Approximate values: calculated results with some random noise added.

For P-4m2 Si3Ge(112) [diamond structure (110)] on Amm2 BaTiO3(010), approximate r²SCAN+rVV10 with HSE06 band edges gives the valence offset (film less substrate) as 3.4 eV.
The approximate r2SCAN functional places the segregation energy (from the interior of In0.5Ga0.5As) for a substitutional Ge impurity (Ga or In site) at the In$_{0.5}$Ga$_{0.5}$As/InP(001) interface (sheet concentration of 0.72×10¹⁴ atoms/cm²) at about 0.08 eV.
At the approximate r2SCAN level, the free energy of segregation to grain boundaries for Se in an hcp Co matrix (T = 600 K) is about -0.2 eV.
The approximate r²SCAN+rVV10 with HSE06 band edges functional places the valence offset (film less substrate) for the hexagonal CdSe(10$\bar{1}$0)/Ag$_2$BaGeS$_4$(001) heterojunction at 0.08 eV.
The approximate r2SCAN valence band offset (In0.25Ga0.75As less GaAs) for the In$_{0.25}$Ga$_{0.75}$As/GaAs(001) heterojunction is 0.08 eV.
With the approximate HSE06 functional, the migration barrier (along [0 1 0]) for Fe$_{\mathrm{i}}$ diffusion in β-Ga$_2$O$_3$ (charge state +2, unpaired electrons: 4) works out to about 0.81 eV.
